# ML estimates for real and hypothetical materials

Compound	Functional	Remark	Young's modulus [GPa]
amorphous titanium niobium aluminum oxide (Ti0.54Nb0.27Al0.19O2.04)	ML-r2SCAN+rVV10	a learned potential made the glass	112
amorphous AlYON (28.1 at.% Al, 13.9 at.% Y, 48.2 at.% O and 9.9 at.% N)	ML-r2SCAN+rVV10	a learned potential made the glass	135
amorphous Sb20Ge4S61Te15	ML-r2SCAN+rVV10	a learned potential made the glass	18.3
Co-B-Cr-Si glass (17 at.% B, 3 at.% Cr and 3 at.% Si, balance Co)	ML-DFT (r2SCAN)	a learned potential made the glass; the modulus is about 15% above a fully relaxed glass's	174
amorphous SiBaBYON (30.6 at.% Si, 3.4 at.% Ba, 1.5 at.% B, 1.9 at.% Y, 48.9 at.% O and 13.8 at.% N)	ML-r2SCAN+rVV10	a learned potential made the glass	84
Ni-Al-B glass (10 at.% Al and 7 at.% B, balance Ni)	ML-DFT (r2SCAN)	a learned potential made the glass; the modulus is about 15% above a fully relaxed glass's	124
amorphous AlLaON (25.6 at.% Al, 17.1 at.% La, 44.2 at.% O and 13.2 at.% N)	ML-r2SCAN+rVV10	a learned potential made the glass	107
amorphous zinc sodium oxide (Zn0.66Na0.34O0.83)	ML-r2SCAN+rVV10	a learned potential made the glass	64
amorphous SiMgBON (24 at.% Si, 10.3 at.% Mg, 7 at.% B, 38.1 at.% O and 20.5 at.% N)	ML-r2SCAN+rVV10	a learned potential made the glass	117
amorphous hafnium silicon aluminum oxide (Hf0.44Si0.42Al0.14O1.93)	ML-r2SCAN+rVV10	a learned potential made the glass	101
amorphous Hf58W22Ge20 oxide	ML-r2SCAN+rVV10	a learned potential made the glass	84
amorphous Ti36Nb29Bi24La11 oxide	ML-r2SCAN+rVV10	a learned potential made the glass	82
amorphous tantalum bismuth hafnium oxide (Ta0.48Bi0.34Hf0.18O2.07)	ML-r2SCAN+rVV10	a learned potential made the glass	81
amorphous niobium silicon tin oxide (Nb0.64Si0.3Sn0.06O2.32)	ML-r2SCAN+rVV10	a learned potential made the glass	62
amorphous B64H33Si3 at 1.976 g/cm³	ML-r2SCAN+rVV10	a learned potential made the glass	190
Fe-P-Si glass (17 at.% P and 7 at.% Si, balance Fe)	ML-DFT (r2SCAN)	a learned potential made the glass; the modulus is about 15% above a fully relaxed glass's	152
Co-P-B glass (21 at.% P and 9 at.% B, balance Co)	ML-DFT (r2SCAN)	a learned potential made the glass; the modulus is about 15% above a fully relaxed glass's	173
amorphous Hf95Lu5 oxide	ML-r2SCAN+rVV10	a learned potential made the glass	150
amorphous S-Sb-Te-Ag (24 at.% Sb, 16 at.% Te and 9 at.% Ag, balance S)	ML-r2SCAN+rVV10	a learned potential made the glass	23.5
amorphous silicon sodium potassium oxide (Si0.55Na0.27K0.18O1.325)	ML-r2SCAN+rVV10	a learned potential made the glass	42.5
amorphous Si54P25B21 oxide	ML-r2SCAN+rVV10	a learned potential made the glass	52.5
amorphous Si-doped GeO2 (10 cation % Si)	ML-r2SCAN+rVV10	a learned potential made the glass	44.9
amorphous Co74Ga26 oxide	ML-r2SCAN+rVV10	a learned potential made the glass	110
amorphous P42Ge33Sb25 oxide	ML-r2SCAN+rVV10	a learned potential made the glass	57
amorphous Ti-doped HfO2 (17 cation % Ti)	ML-r2SCAN+rVV10	a learned potential made the glass	147
amorphous In80Fe13Sn7 oxide	ML-r2SCAN+rVV10	a learned potential made the glass	110
W-Zr-Ir glass (37 at.% Zr and 6 at.% Ir, balance W)	ML-DFT (r2SCAN)	a learned potential made the glass; the modulus is about 15% above a fully relaxed glass's	132
Fe-B-Nb-Ni glass (18 at.% B, 18 at.% Nb and 16 at.% Ni, balance Fe)	ML-DFT (r2SCAN)	a learned potential made the glass; the modulus is about 15% above a fully relaxed glass's	158
amorphous SiBZrON (27.6 at.% Si, 4.2 at.% B, 3.1 at.% Zr, 59.9 at.% O and 5.2 at.% N)	ML-r2SCAN+rVV10	a learned potential made the glass	70
amorphous Ba-Y-P-O (cation ratio Ba:Y:P = 83:10:7)	ML-r2SCAN+rVV10	a learned potential made the glass	41.2
amorphous Si63Al24Ge13 oxide	ML-r2SCAN+rVV10	a learned potential made the glass	70
amorphous Si31Ge18Te51	ML-r2SCAN+rVV10	a learned potential made the glass	26.9